Crystal	Space group	Theory	N(E_F) [per eV per atom]
TlTh₂	I4/mcm, no. 140	ML-r2SCAN	0.84
TaCr₃Pd₂S₈	Pm, no. 6	ML-r2SCAN	0.320
Hf₆GeP₂Pd₂Au	P3̄m1, no. 164	ML-r2SCAN	0.565
AlSn₂Ir₂FeZr₃	Cm, no. 8	ML-r2SCAN	0.298
Ga₄CaBa₈	C2/m, no. 12	ML-r2SCAN	0.77
PtMg₂Sc₂	I4/mmm, no. 139	ML-r2SCAN	0.493
Rh₆Ni₆Cu₃FeMn₂Ti₆	I4mm, no. 107	ML-r2SCAN	0.363
Mn₅SbTeRh₇	P3m1, no. 156	ML-r2SCAN	0.335
MoZn₆Nb	P4/mmm, no. 123	ML-r2SCAN	0.354
BaWIr2Al	I-4m2	ML-r2SCAN	0.85
Cu₁₁SnCa	C2/m, no. 12	ML-r2SCAN	0.292
Sn₃Ni₄CoSb₉P	P4mm, no. 99	ML-r2SCAN	0.315
Pd₉Cu₂Zn₉Mn₂Ta₂	P4mm, no. 99	ML-r2SCAN	0.337
In₄Sr	C2/m, no. 12	ML-r2SCAN	0.247
Sr5YTe6	C2/m	ML-r²SCAN+rVV10	0.243
LaHf₁₂C₇	R3̄, no. 148	ML-r2SCAN	0.520
ordered Ga₀.₄In₀.₂Al₀.₄	P4/mbm, no. 127	ML-r2SCAN	0.391
NbTaSi	Fmmm, no. 69	ML-r2SCAN	0.507
Re₆Cr₇	R3̄m, no. 166	ML-r2SCAN	0.92
FeMn₂Nb₃C	Fd3̄m, no. 227	ML-r2SCAN	0.515
Ho2CSb	R3m	ML-r2SCAN	0.246
MgZn₂Ca₂	C2/c, no. 15	ML-r2SCAN	0.637
Ca8NiRu2	C2/m	ML-r2SCAN	0.596
Nb6ZnAs2	P-62m	ML-r2SCAN	0.623